These calculated values have been blurred a little, so none is exact.

Going by approximate r²SCAN+rVV10 with HSE06 band edges, the valence-band edge of the film above that of the substrate for Pbcm TlF(100) on Pnna GeAsSe(001) should be about -0.17 eV.
For the activation energy for diffusion of V_Au-mediated Ru_Au diffusion in fcc Au (Fm-3m), approximate DFT (r2SCAN) yields 1.52 eV.
The short answer is that the approximate DFT (r2SCAN) migration energy (E_m) for three-dimensional transport for V_Ga-mediated Al_Ga diffusion in zinc-blende GaSb (F-43m, q = -3) is about 1.8 eV.
Based on approximate DFT (r2SCAN), the migration energy (E_m) for three-dimensional transport for Be_i diffusion in bixbyite Y2O3 (Ia-3, q = +2) is estimated at about 2.52 eV.
When N on O's site next to N on O's site in cubic Sc2O3 (Ia-3) is treated with approximate PBE0, the binding energy ((N_O–N_O)[-2] formed from N_O[-1] + N_O[-1], isolated defects minus complex) is about 0.0 eV.
This section concerns V3Pt deposited on c-BN(001) (remark: this method failed its lab check), whose p-type Schottky barrier height in approximate r²SCAN with HSE06 band edges is 2.60 eV.
Within the approximate DFT (r2SCAN) approximation, the migration barrier ΔE_m in all three dimensions (upper limit) for V_O-mediated S_O diffusion in hexagonal La2O3 (P-3m1, q = 0) (remark: At the highest saddle the closed shell isn't the lowest electronic state; In r2SCAN a state with 2 unpaired electrons is lower at the lowest form or the saddle, and no path was calculated in it) takes the value about 3.32 eV.
